Surrogate-model predictions

1. ZB InP, complex of an extra, interstitial Cu atom and a Li atom at an interstitial site: surrogate HSE06 binding energy (positive if they attract) (between neutral defects) -0.19 eV
2. rock-salt MgO, nearest-neighbour pair of La on the Mg sublattice and Lu occupying one Mg site: ML-HSE06 equilibrium binding energy at the valence band's top -0.45 eV
3. 4H-SiC, single Cu interstitial directly beside P on the Si sublattice: ML-predicted HSE06 binding energy, neutral complex from neutral partners 1.35 eV
4. corundum (Al2O3), complex of a H interstitial defect and a vanadium interstitial defect: ML-estimated hybrid DFT (HSE06) binding energy E_b (energy released on pairing) for E_F at midgap 0.1 eV
5. bixbyite In2O3, Si occupying one In site immediately neighbouring the S_O substitutional defect: surrogate HSE06 pair binding energy (S_O(+2) + Si_In(+1) → S_O–Si_In(+3)) 0.49 eV
6. α-quartz SiO2, complex of a Ba_Si substitution and substitutional germanium on the silicon sublattice: estimated HSE06 binding energy (positive if they attract) (Ba_Si(-2) + Ge_Si(0) → Ba_Si–Ge_Si(-2)) 0.09 eV
7. crystalline InGaZnO4, with Ga and Zn ordered in rows, N_i interstitial beside B substituting for Zn: ML-predicted HSE06 binding energy (positive if they attract) (B_Zn(+1) + N_i(+1) → B_Zn–N_i(+2)) 0.55 eV
8. β-Ga2O3, substitutional Li on the Ga site and I occupying one O site side by side: surrogate HSE06 pair binding energy for a Fermi level at the conduction band's bottom 1.8 eV
9. wurtzite ZnO in P63mc, interstitial Cl beside a Cl atom occupying an O site: ML-predicted HSE06 energy released by the reaction Cl_O(+1) + Cl_i(+1) → Cl_O–Cl_i(+2) -0.62 eV
10. 2H-MoS2 in P63/mmc, first-neighbour pair formed by Cl at an interstitial site and one Y atom in place of a host Mo atom: ML-predicted HSE06 energy released by the reaction Y_Mo(-2) + Cl_i(+1) → Y_Mo–Cl_i(-1) 1.43 eV
11. monoclinic ZrO2, Ge at a Zr site paired with Se in place of one O atom: ML-predicted HSE06 energy gain upon Ge_Zr(0) + Se_O(0) → Ge_Zr–Se_O(0) 1.26 eV
12. wurtzite GaN, Mn_Ga-Sr_Ga pair: estimated HSE06 binding energy (positive if they attract) (Fermi level at the conduction band's bottom) -0.4 eV
13. c-Si, extra Co atom between lattice sites directly beside the Mn-on-Si substitution: ML-predicted HSE06 pair binding energy at total charge +1 0.47 eV
14. C in Fd-3m, nearest-neighbor pair of an extra, interstitial Cl atom and a missing C atom: ML-HSE06 binding energy with pair and constituents neutral 8.35 eV
15. zinc-blende BN, complex of B substituting for N and a Li_B substitution: ML-estimated HSE06 binding energy (positive if they attract) (B_N(-2) + Li_B(-2) → B_N–Li_B(-4)) -2.76 eV
16. zinc-blende ZnSe, Lu_Zn-Y_Zn pair: ML-estimated HSE06 binding energy (positive if they attract) (Fermi level at mid-gap) -0.32 eV
17. hexagonal La2O3, interstitial Cl adjacent to C on the O sublattice: estimated HSE06 charge-neutral pair binding energy 1.86 eV
18. monoclinic HfO2, Sr at a Hf site beside Ba substituting for Hf: surrogate HSE06 binding energy (positive if they attract) (Ba_Hf(-2) + Sr_Hf(-2) → Ba_Hf–Sr_Hf(-4)) -0.38 eV
19. zinc-blende AlAs, Ti on Al's site next to interstitial H: estimated HSE06 binding energy when E_F lies at the valence band's top -0.23 eV
20. fluorite CaF2, nearest-neighbor pair of a hydrogen interstitial and zirconium substituting for calcium: ML-HSE06 binding energy (positive if they attract) (Zr_Ca(+2) + H_i(-1) → Zr_Ca–H_i(+1)) 2.53 eV
21. cubic Sc2O3, interstitial manganese beside a La_Sc substitution: surrogate HSE06 binding energy (positive if they attract) (Fermi level at mid-gap) 0.23 eV
22. rutile GeO2 in P42/mnm, La substituting for Ge next to Mn on the Ge site: estimated HSE06 binding energy of the 0 complex 0.96 eV
23. wurtzite AlN, 1NN complex of Na at a site normally held by Al with a vacancy on the Al sublattice: ML-estimated HSE06 charge-conserving binding energy for Na_Al(-1) + v_Al(0) → Na_Al–v_Al(-1) 1.26 eV
24. bixbyite Y2O3, single H interstitial adjacent to the Cl interstitial: ML-estimated HSE06 binding energy for Cl_i(+1) + H_i(+1) → Cl_i–H_i(+2) 0.01 eV
25. zinc-blende GaP, Fe_Ga-Cr_i pair: ML-estimated HSE06 binding energy (positive if they attract) (Fermi level at the valence band's top) 0.61 eV
26. wurtzite BeO, complex of a F atom occupying an O site and Mg in place of one Be atom: ML-predicted HSE06 binding energy associated with F_O(+1) + Mg_Be(0) → F_O–Mg_Be(+1) 0.35 eV
27. In0.5Ga0.5As, with In and Ga in alternate (001) planes (the real alloy is mostly random), carbon in place of one arsenic atom paired with interstitial iron: ML-predicted HSE06 equilibrium binding energy at mid-gap 0.57 eV
28. rutile TiO2, 1NN complex of O at an interstitial site with F at a site normally held by O: ML-predicted HSE06 stabilization energy of the pair in F_O(+1) + O_i(0) → F_O–O_i(+1) 0.06 eV
29. tetragonal SrTiO3, substitutional Ta on the Sr site in the first coordination shell of the Sn-on-Ti substitution: ML-HSE06 equilibrium binding energy at the conduction band's bottom -0.04 eV
30. HfSiO4 in I41/amd, first-neighbour pair formed by the Te-on-O substitution and one La atom in place of a host Hf atom: surrogate HSE06 energy gain upon La_Hf(-1) + Te_O(-1) → La_Hf–Te_O(-2) 0.11 eV
31. zircon-type ZrSiO4, Ga replacing a Zr atom paired with Li in place of one Si atom: estimated HSE06 binding energy (positive if they attract) (Fermi level at mid-gap) -0.71 eV
32. zinc-blende SiGe, Bi at a Si site next to Mg in place of one Si atom, an ordered alloy: ML-predicted HSE06 binding energy for E_F pinned at mid-gap 0.59 eV